Surrogate-model predictions

We ran surrogate r²SCAN+rVV10 on scandium nitride (100) [Fm-3m] on tin dioxide (100) [P42/mnm] and found that its ideal work of separation (W_sep) is 1.56 J/m². When P4/nmm PrOCl(001) on Pm-3m BaSnO3(100) is calculated with surrogate r²SCAN+rVV10, the ideal work of separation (W_sep) is 0.66 J/m². We ran surrogate r²SCAN+rVV10 on Co2MnSi(111) [Fm-3m] on bismuth oxybromide (001) [P4/nmm] (remark: this method failed a lab check: work of separation) and found that its ideal work of separation (W_sep) is 0.63 J/m². We ran surrogate r²SCAN+rVV10 on P63/mmc Zr(0001) on R3c BiFeO3(11-20) (remark: this method failed a lab check: work of separation) and found that its ideal work of separation (W_sep) is 4.58 J/m². We ran surrogate r²SCAN+rVV10 on CoPt(100) [P4/mmm] on gallium(II) sulfide (0001) [P63/mmc] (remark: this method failed a lab check: work of separation) and found that its ideal work of separation (W_sep) is 1.04 J/m². We ran surrogate r²SCAN+rVV10 on Fm-3m Rh(111) on F-43m BeSe(111)A (remark: this method failed a lab check: work of separation) and found that its ideal work of separation (W_sep) is 1.93 J/m². When a lithium(110)/nickel monosilicide (011) stack is calculated with surrogate r²SCAN+rVV10 (remark: this method has passed no lab check, and failed one on pairs that react), the separation work is 2.6 J/m². We ran surrogate r²SCAN+rVV10 on Y2BiO2(001) [I4/mmm] on LiGa(111) [Fd-3m] and found that its ideal work of separation (W_sep) is 1.47 J/m². When cobalt monosilicide (110) [P213] on Pt6Si5(001) [P21/m] is calculated with surrogate r²SCAN+rVV10, the ideal work of separation (W_sep) is 3.12 J/m². When tungsten trioxide (001) [P4/nmm] on AgScSe2(10-12) [P-3m1] is calculated with surrogate r²SCAN+rVV10, the ideal work of separation (W_sep) is 0.44 J/m². We ran surrogate r²SCAN+rVV10 on zirconium(10-10) [P63/mmc] on holmium monotelluride (100) [Fm-3m] and found that its ideal work of separation (W_sep) is 1.95 J/m². We ran surrogate r²SCAN+rVV10 on ditungsten carbide (010) [Pbcn] on potassium peroxide (111) [Cmce] (remark: this method failed a lab check: work of separation) and found that its ideal work of separation (W_sep) is 0.65 J/m².